Estimates, from a fitted model

# ML-estimated band gap energy [electron-volts]; ML-estimated thermal conductivity [W/(m K)]; ML-estimated modulus of compression [GPa]; ML-estimated melting temperature [K]; ML-estimated high-frequency dielectric constant
AlDy3Se6 = 2.20 1.0 63 1587 6.6
La2ZrS4.9Se0.1 = 1.93 1.3 78 1877 8.2
In3Hg2Cu3O8 = 1.67 4.6 120 1352 5.1
Al3KP2Se10 (space group #88) = 2.57 1.0 21 907 5.3
Li2KBS3 = 3.89 1.6 19 832 3.43
C8H2O8Os3Mo2 = 2.62 6.2 49 1062 4.32
La3AsO5Br2 = 4.12 1.9 69 1599 4.09
Ce3Cu0.81Ge0.04Sn0.96S7 = 1.99 1.0 62 1638 6.0
BiGaGd4O9 = 3.87 1.5 120 1907 4.34
Li2In1.2Bi0.8SiS6 = 2.47 1.0 39 1118 5.9
Gd0.95La0.05Cl3 = 5.64 1.3 39 940 3.54
YbNbCa2O6 = 3.65 2.7 150 2458 4.04
V2SrSb2O11 (space group #166) = 2.31 2.9 64 1413 3.76
AlHS2 = 4.49 6.8 28 864 4.15
GaAlMnSe4 = 2.92 2.2 43 1306 5.9
CoPrBaO3 = 1.52 1.8 100 1818 4.80